Predictions of a model fitted to DFT for possibly hypothetical materials (not first-principles results)

Task: estimate the ML-r2SCAN meta-GGA result for Mo2TaB4 (space group Immm, no. 71).
Answer: imaginary part of the interband dielectric function at 1.25 eV 40.7

Task: estimate the ML-r2SCAN meta-GGA result for Sr3Ag3Au (space group C2/m).
Answer: imaginary part of the interband dielectric function at 1.25 eV 19.0

Q: What does ML-r2SCAN meta-GGA give for Sc2AuAs (space group Amm2)?
A: The imaginary part of the interband dielectric function at 1.25 eV is 13.5.

Task: estimate the ML-r2SCAN meta-GGA result for Mg2Au8Ga (space group P4/mmm).
Answer: imaginary part of the interband dielectric function at 1.25 eV 20.1

Task: estimate the ML-r2SCAN meta-GGA result for Bi3Gd5 (space group P6_3/mcm, no. 193).
Answer: imaginary part of the interband dielectric function at 1.25 eV 16.1

Task: estimate the ML-r2SCAN meta-GGA result for SnTi4N2 (space group Cmcm, no. 63).
Answer: imaginary part of the interband dielectric function at 1.25 eV 29.8

Q: What does ML-r2SCAN meta-GGA give for NiNb2Hf (space group P-6m2, no. 187)?
A: The imaginary part of the interband dielectric function at 1.25 eV is 46.8.

Task: estimate the ML-r2SCAN meta-GGA result for Mo7CoZn12Nb3Zr5 (space group P4/mmm, no. 123).
Answer: imaginary part of the interband dielectric function at 1.25 eV 36.4

Task: estimate the ML-r2SCAN meta-GGA result for Al6Au2Cu (space group C2/m, no. 12).
Answer: imaginary part of the interband dielectric function at 1.25 eV 35.7

Q: What does ML-r2SCAN meta-GGA give for Al2Zn8Ag (space group C2/m, no. 12)?
A: The imaginary part of the interband dielectric function at 1.25 eV is 44.3.

Q: What does ML-r2SCAN meta-GGA give for Os6YAs4 (space group P-6m2, no. 187)?
A: The imaginary part of the interband dielectric function at 1.25 eV is 23.6.

Task: estimate the ML-r2SCAN meta-GGA result for ordered Ca0.4Ba0.6Mg0.2Zn0.8 (space group P4_2/nnm, no. 134).
Answer: imaginary part of the interband dielectric function at 1.25 eV 20.5